Estimates for ideal, clean interfaces

We ran ML-estimated r²SCAN+rVV10 on the KLaS2(10-14)/BaZrO3(100) interface and found that its W_sep is 1.67 J m-2.
When the CaSb2O6(10-12)/NaI(100) interface is calculated with ML-estimated r²SCAN+rVV10, the W_sep is 0.52 J m-2.